ML estimates:

NaWN2 in R-3m by ML-rev-vdW-DF2 → heat of formation -0.47 eV atom⁻¹
Mg6Pd5Au in Cmmm by ML-r²SCAN → heat of formation -0.70 eV atom⁻¹
UNpTi in P-6m2, (11-22) surface by ML-r²SCAN → work function 3.46 eV
MgMn2S3 in Cmc2_1 by ML-HSE → predicted band gap 3.89 eV